This document contains no calculations or measurements, only machine-learned estimates of what each named method would give. Some random noise has been added.

What does ML-HSE06 hybrid DFT give for the association energy (energy released on pairing) for neutral pair from neutral constituents of Ca on Ce's site next to interstitial Al in ceria (CeO2) (Fm-3m)? 3.7 eV.
We report the ML-r2SCAN meta-GGA segregation energy (negative when the best interface site is more stable than a site inside the semiconductor) for an interstitial vanadium atom at the buried interface of Pd5B2 (relaxed from COD 1525620)-covered Si(001) (remark: an idealized interface) as about -1.5 eV.
Note that the ML-HSE06 hybrid DFT E_bind (neutral defects, positive = bound) for a Li_Ge-N_Si pair in zinc-blende Si₀.₅Ge₀.₅ (compositionally ordered alloy) is 2.8 eV.
Next is the (Nb$_{\mathrm{Si}}$–W$_{\mathrm{i}}$) defect complex in zincblende SiGe (ordered alloy structure), where ML-HSE06 hybrid DFT puts the pairing energy (neutral defects, isolated defects minus complex) at about 1.6 eV.
Note that the ML-r2SCAN meta-GGA best-site segregation energy for the Ni2In/Ge(110) interface with interstitial nickel (remark: an idealized interface) is -2.1 eV.
The ML-r2SCAN meta-GGA result for the segregation energy (minimum dopant energy over interface sites minus its energy within the semiconductor) of beryllium on the Si sublattice at the plane of contact between Ta0.7Ga0.3O2.2 and Si(001) (remark: an idealized interface; a learned potential made the glass) is about -2.4 eV.
As for the TiAl(101)/TaN-terminated Ta2N(11-21) interface after the addition of chromium at 1/2 monolayer coverage (remark: not checked against measurements), the film-substrate work of separation (including relaxation, with the impurity remaining on the surface where it is more stable) with ML-r2SCAN meta-GGA comes out at 3.61 J/m².
Estimated pairing energy (energy cost of separating the pair) for neutral pair from neutral constituents for N on O's site next to interstitial Na in alpha-SnO (P4/nmm) (ML-HSE06 hybrid DFT): 1.28 eV.
In the ML-HSE06 hybrid DFT description of Co on Si's site next to interstitial Mo in diamond cubic Si (Fd-3m), the binding energy (positive if they attract) (between neutral defects) is 2.3 eV.
The predicted E_b (neutral defects, energy cost of separating the pair) for a V(Ti)-Nb(Ti) pair in rutile TiO2, using ML-HSE06 hybrid DFT, is about 3.13 eV.
If ML-HSE06 hybrid DFT is used for a defect pair of Se substituting for C and F substituting for C (SeC–FC) in 4H-silicon carbide, the resulting binding energy Eb (positive means attraction) for neutral pair from neutral constituents is about 1.7 eV.
For the best-site segregation energy for sodium at an interstitial site at the plane of contact between PdSn and Si(111) (remark: an idealized interface), the ML-r2SCAN meta-GGA value is -2.2 eV.
Q: What is the ML-HSE06 hybrid DFT binding energy Eb (isolated defects minus complex) for neutral pair from neutral constituents for a pair made of a magnesium-for-gallium substitution and interstitial scandium (Mg_Ga–Sc_i) in zincblende GaSb? A: 1.4 eV.
For the chromium interstitial where ErSi meets Ge(001) (remark: an idealized interface), ML-r2SCAN meta-GGA gives the segregation energy (best interface site versus semiconductor bulk, negative values favour pile-up) as -1.88 eV.
With the ML-HSE06 hybrid DFT functional, the pair binding energy (isolated defects minus complex) for neutral defects for La_Si–W_i in elemental silicon (Si) works out to 2.5 eV.
Checked the ML-r²SCAN+rVV10 film-substrate work of separation (including relaxation, with the impurity remaining on the surface where it is more stable) for a film of CuPd(110) on Sr-terminated SrVO3(001) with a sheet density of 9.6e14 sulfur atoms per cm² at the interface (remark: this method has passed no lab check, and failed one on pairs that react) and got 1.3 J/m².
[ML-r2SCAN meta-GGA] The segregation energy per dopant atom for substitutional antimony on the Si site at the interface that Si(111) forms with NbPt2 (relaxed from COD 1523673) (remark: an idealized interface) is about -1.2 eV.
